Estimated by a model fitted to DFT

| crystal | functional | remark | interfacial work of separation [J m-2] |
|---|---|---|---|
| DyH<sub>2</sub> (111) on CaIr<sub>2</sub>P<sub>2</sub> (0001) | estimated r2SCAN+rVV10 | this method failed a lab check: work of separation | 2.03 |
| CoSi<sub>2</sub> (110) on HfIr<sub>3</sub> (111) | estimated r2SCAN+rVV10 | - | 4.61 |
| P63/mmc RhTe(10-10) on P4132 Ta3Al2C(110) | estimated r2SCAN+rVV10 | - | 2.79 |
| TmIn<sub>3</sub> (110) on Ir (111) | estimated r2SCAN+rVV10 | - | 3.47 |
| MoSi<sub>2</sub> (001) on NiSi (011) | estimated r2SCAN+rVV10 | - | 3.11 |
| Ta<sub>5</sub>Si<sub>3</sub> (101) on Ta<sub>2</sub>O<sub>5</sub> (100) | estimated r2SCAN+rVV10 | this method failed a lab check: work of separation | 2.26 |
| YAg (100) on LuIr<sub>2</sub> (111) | estimated r2SCAN+rVV10 | - | 4.18 |
| B<sub>6</sub>As (0001) on Ge (111) | estimated r2SCAN+rVV10 | - | 2.49 |
| hexagonal C (0001) on TiO<sub>2</sub> (100) [P4<sub>2</sub>/mnm] | estimated r2SCAN+rVV10 | this method failed a lab check: work of separation | 0.29 |
| WTe<sub>2</sub> (001) on InI (010) | estimated r2SCAN+rVV10 | this method failed a lab check: work of separation | 0.28 |
| P63/mmc Hf(0001) on R-3 Y6WO12(11-20) | estimated r2SCAN+rVV10 | this method failed a lab check: work of separation | 1.84 |
| Fm-3m ZrN(100) on P213 RuSi(110) | estimated r2SCAN+rVV10 | this method failed a lab check: work of separation | 2.66 |